Estimated by a model fitted to DFT

hexagonal Hf (10-11) with an orthorhombic Nb2B3 (010) overlayer / surrogate r2SCAN+rVV10 / work of separation 4.49 J m⁻²
R-3m Sb2Te3(0001) on R-3c Ga2O3(01-12) / surrogate r2SCAN+rVV10 / work of separation 0.4 J m⁻²
tetragonal PbClF (001) with a rhombohedral CuInO2 (11-20) overlayer / surrogate r2SCAN+rVV10 / work of separation 0.45 J m⁻²
tetragonal Sn (110) with an α-Tl (10-11) overlayer / surrogate r2SCAN+rVV10 / work of separation 0.99 J m⁻²